Estimates, from a fitted model

For each compound: ML-estimated Debye temperature [K]; ML-estimated rigidity modulus [GPa]; ML-estimated formation enthalpy [eV/atom]; ML-estimated atomic volume [Å³]; ML-estimated thermal conductivity [W/(m K)]
intermetallic Mo0.73V0.27 | 450, 105, -0.10, 15.02, 120
intermetallic Pt0.1Ce0.9Ni0.8Bi2 (P4/nmm, #129) | 181, 28.9, -0.62, 25.3, 4.9
Sr4Se10Pd3 (Pbam, #55) | 203, 18.6, -1.1, 24.8, 1.0
intermetallic Co1.91Fe0.09CrGa | 388, 79, -0.17, 12.00, 13
LiRh2Se3.88Te0.12 | 220, 24.9, -0.65, 19.45, 2.1
Bi10O12(SO4)3 | 244, 27.1, -1.4, 14.80, 1.1
nickel silver sulfide Ni2AgS2 | 267, 32.3, -0.34, 15.21, 13
NbTeO | 222, 29.5, -1.6, 19.66, 6.8
TlI0.05Ho0.95Te2 | 156, 19.5, -1.1, 33.5, 0.79
CaGe2(GaO4)2 | 374, 29.5, -2.3, 13.98, 2.9
calcium magnesium arsenide Ca2MgAs2 | 327, 30.4, -1.2, 25.3, 2.2
LuLi2B2C | 490, 69, -0.50, 11.27, 20
SrTbZnO4 | 401, 61, -3.0, 13.50, 2.0
lead cobalt nitride PbCo3N | 264, 60, 0.04, 12.18, 6.3
intermetallic LuSn6Rh6 | 310, 67, -0.64, 18.31, 12
calcium tungsten oxide Ca2W2O7 | 443, 66, -2.7, 12.44, 2.9
intermetallic YPt2Al (P63/mmc, #194) | 249, 48.1, -1.1, 18.32, 22
Gd2Si5W3 | 359, 93, -0.53, 17.00, 9
tantalum palladium selenide Ta4Pd3Se16 | 187, 20.1, -0.64, 21.8, 4.1
NdIn2Ru2 | 229, 39.0, -0.31, 20.5, 15
intermetallic Eu3In11 | 165, 18.3, -0.42, 27.3, 13
K2Sm2Ni3F14 | 365, 32.2, -3.2, 13.69, 2.0
cobalt lanthanum antimonide Co0.8La0.2Sb3 | 294, 55, -0.24, 23.4, 2.0
intermetallic TmMn2 | 297, 53, -0.14, 17.17, 4.5
intermetallic Nb0.81Mo0.19 | 290, 44.4, -0.05, 17.46, 50
Ru0.8366Cu0.0534Os0.08Ir0.03As2 | 418, 96, -0.37, 16.71, 8
Zr2Al0.08Sn0.92C (P63/mmc) | 421, 82, -0.9, 17.56, 25
iron aluminum silicide FeAl2Si2 | 585, 81, -0.26, 14.06, 15
calcium nickel arsenide CaNiAs | 308, 38.8, -0.9, 19.38, 17
Ge5Re3Sm2 | 308, 73, -0.49, 17.93, 4.8
calcium osmium silicide CaOs2Si2 | 319, 69, -0.53, 17.04, 16
intermetallic YNi3In9 | 260, 40.9, -0.30, 20.5, 28